Estimates, from a fitted model

ML-estimated melting temperature T_m [K]:
monoclinic Cd2Te2W3 (space group C2/m, no. 12): 1457
Na3ZrIn6Ag3O14: 1598
Al1.85Ga0.15O3: 2030
hexagonal Hg3Mn (space group P63/mmc, no. 194): 707
Na3CrSb2: 953
BaIn2SiS6: 1328
TiMg3 (space group I4/mmm): 1112
As6O11Pb2: 832